Neural-network predictions (not simulated directly):

gallium cobalt phosphide Ga₃CoP₄ (space group P-43m, #215)
functional: ML-DFT-r2SCAN
average linear thermal expansivity at T = 300 K: 6 ppm/°C

TaNiIr₄ intermetallic (space group P-6m2, #187)
functional: ML-r²SCAN, quasi-harmonic to first order
r2SCAN-calculated average linear thermal expansivity at T = 300 K: 7 ppm/°C

CaBiO₂I (space group I4mm, #107)
functional: ML-r²SCAN, quasi-harmonic to first order
r2SCAN-calculated average linear thermal expansivity at T = 300 K: 18 ppm/°C

Ga₈Ag₃Hg intermetallic (space group I4/mmm, #139)
functional: ML-DFT-r2SCAN
average linear thermal expansivity at T = 300 K: 22 ppm/°C